Surrogate-model predictions

{"compound": "wurtzite AlN", "system": "C replacing a N atom paired with Sr replacing an Al atom", "method": "surrogate HSE06", "remark": "shallow levels aren't counted", "ε(+2/0) − E_V [eV]": 1.13}
{"compound": "rutile SnO2", "system": "C_Sn-Mn_Sn complex", "method": "ML-HSE06", "remark": "shallow levels aren't counted", "thermodynamic +1/0 level above the valence band [eV]": 1.32}
{"compound": "α-quartz SiO2", "system": "Nb on the Si sublattice directly beside an interstitial K atom", "method": "surrogate HSE06", "remark": "shallow levels aren't counted", "thermodynamic charge transition level (0/-1) from the valence band [eV]": 7.33}
{"compound": "4H-SiC", "system": "Li_C substitutional defect and N occupying one C site side by side", "method": "ML-estimated HSE06", "remark": "shallow levels aren't counted", "ε(+1/0) referenced to the valence band edge [eV]": 0.97}
{"compound": "β-Ga2O3", "system": "nearest-neighbor pair of C on the O site and a B atom occupying a Ga site", "method": "estimated HSE06", "remark": "shallow levels aren't counted", "-1/-2 ionization level above the VBM [eV]": 3.99}
{"compound": "α-Al2O3", "system": "Li_Al-N_O complex", "method": "ML-HSE06", "remark": "shallow levels aren't counted", "position of the +2/+1 level above the VBM [eV]": 1.56}
{"compound": "monoclinic ZrO2", "system": "Mg_Zr-O_i complex", "method": "surrogate HSE06", "remark": "shallow levels aren't counted", "transition level above valence band (0/-2) [eV]": 1.75}
{"compound": "bulk hexagonal BN", "system": "one C atom in place of a host B atom and one Co atom in an interstitial position side by side", "method": "ML-estimated HSE06", "remark": "shallow levels aren't counted", "location of ε(0/-1) above the valence band edge [eV]": 5.16}
{"compound": "zircon (ZrSiO4)", "system": "Mn_i defect immediately neighbouring In on the Si sublattice", "method": "surrogate HSE06", "remark": "shallow levels aren't counted", "transition level for +1/0 relative to the VBM [eV]": 3.56}
{"compound": "fluorite CeO2", "system": "Fe on Ce's site next to Zr on Ce's site", "method": "estimated HSE06", "remark": "shallow levels aren't counted", "ε(0/-1) above the valence band maximum [eV]": 1.68}
{"compound": "In0.5Ga0.5As, with In and Ga in alternate (001) planes (the real alloy is mostly random)", "system": "Li-on-In substitution immediately neighbouring a single Sr atom replacing In", "method": "ML-estimated HSE06", "remark": "shallow levels aren't counted", "transition level above valence band (-2/-3) [eV]": 0.62}
{"compound": "Hf0.5Zr0.5O2 in hafnia's polar orthorhombic form, with Hf and Zr in alternate (001) planes", "system": "nearest-neighbor pair of Li replacing a Hf atom and a C atom occupying an O site", "method": "estimated HSE06", "remark": "shallow levels aren't counted", "-3/-5 ionization level above the VBM [eV]": 4}
{"compound": "zinc-blende GaAs", "space_group": "F-43m", "system": "vacancy of Ga next to interstitial K", "method": "ML-HSE06", "remark": "shallow levels aren't counted", "-1/-2 ionization level above the VBM [eV]": 0.19}
{"compound": "wurtzite GaN", "system": "Se-on-N substitution in the first coordination shell of the O-on-N substitution", "method": "estimated HSE06", "remark": "shallow levels aren't counted", "location of ε(+2/0) above the valence band edge [eV]": 3.15}
{"compound": "MgO", "space_group": "Fm-3m", "system": "Cu_i interstitial beside substitutional sodium on the magnesium sublattice", "method": "ML-estimated HSE06", "remark": "shallow levels aren't counted", "position of the 0/-2 level above the VBM [eV]": 6.23}
{"compound": "wurtzite BeO", "system": "As_Be-S_O complex", "method": "ML-HSE06", "remark": "shallow levels aren't counted", "+1/-1 thermodynamic level (from VBM) [eV]": 5.88}